a-Sb–Te–Se (24 at.% Sb, 37 at.% Te and 39 at.% Se) | ML-r2SCAN+rVV10 (remark: a learned potential made the glass) | Young's modulus: 19.6 GPa